Rough figures, taken from calculations and perturbed at random.

When vacancy-assisted diffusion of substitutional S on O sites in θ-Al2O3 (neutral) (remark: At the highest saddle the closed shell isn't the lowest electronic state) is treated with approximate r2SCAN, the top of the highest hop in which the guest moves is 4.4 eV.
Approximate r2SCAN+rVV10 with HSE06 band edges | the 2D heterostructure MoSSe/PtSeTe | electron barrier from the lower sheet into the upper | about -0.23 eV
This section concerns the Ti3Rh5–Si (100) interface (remark: this method failed its lab check), whose electron barrier in approximate r2SCAN with HSE06 band edges is about 0.60 eV.
Method: approximate r2SCAN; property: partition energy (inside Si0.5Ge0.5 less inside Si); structure: substitutional Zn on Ge or Si sites at the Si0.5Ge0.5/Si(110) interface (1.19 x 10^14 cm^-2) (remark: the alloy is an ordered stand-in); value: -0.5 eV.
The value we adopt for the approximate r2SCAN (Ansatz, on a learned potential's structure, mesh ang: 32) segregation energy per defect of the Ru (10-11) GB with V_Ru (loose site) is 0.17 eV.
If you need the segregation energy (from the interior of Si) for substitutional Bi on Ge or Si sites at the Si0.75Ge0.25/Si(001) interface (1.69 x 10^14 cm^-2) (remark: the alloy is an ordered stand-in), approximate HSE06 gives about -0.09 eV.
When selenium occupying the nitrogen site at the boundary between the AlN layer and the underlying GaN(0001) (2.85 x 10^14 cm^-2) is treated with approximate r2SCAN, the segregation energy (from the interior of AlN) is -0.89 eV.
For a pair made of an Al atom occupying a Ga lattice site and a Ga-site vacancy (AlGa–VGa) in wurtzite GaN, the transition level above valence band (-2/-3) expected from approximate r2SCAN is 2.1 eV.
With approximate PBE0, the transition level above valence band (+1/0) for La on Hf's site in HfZrO4 (Pc, an ordered alloy) (remark: the host may rearrange around La_Hf(+1)) is about 0.4 eV.
Turning to S_i diffusion in ordered ferroelectric Hf0.5Zr0.5O2 (+2 charge state), the approximate HSE06 migration barrier (along [1 0 0]) amounts to about 1.0 eV.
Result for vacancy-assisted diffusion of substitutional Sc on In sites in zinc-blende InP (-3 charge state), approximate r2SCAN level, top of the highest hop in which the guest moves: 0.9 eV.
Next is a pair made of a C atom occupying a N lattice site and a Cd atom occupying a Ga lattice site (CN–CdGa) in wurtzite GaN (remark: C_N–Cd_Ga(+4) may not be converged), where approximate r2SCAN puts the metastable transition level above valence band (+4/+3) at about 0.31 eV.
